Estimated by a model fitted to DFT

We ran estimated r2SCAN+rVV10 on Pm-3m HfRu(111)/Pm-3m ScRh₃(110) and found that its W_sep is 5.06 J m-2.
We ran estimated r2SCAN+rVV10 on Rh(001) on top of MoB(110) (α-MoB structure) (remark: this method has passed no lab check, and failed one on pairs that react) and found that its W_sep is 4.73 J m-2.
When P6/mmm ZrB₂(11-20)/P-3m1 SrMg₂As₂(10-11) is calculated with estimated r2SCAN+rVV10 (remark: this method failed a lab check: work of separation), the W_sep is 1.51 J m-2.
When Pnma HfSi(210)/P4₂/nmc HfO₂(001) is calculated with estimated r2SCAN+rVV10 (remark: this method failed a lab check: work of separation), the W_sep is 1.77 J m-2.